| Crystal | Symmetry | Theory | G [GPa] |
|---|---|---|---|
| Sr3O(AsO4) | R-3m | ML-r2SCAN | 36 |
| Hf2AlOs3 intermetallic | P6_3/mmc | ML-r2SCAN | 65 |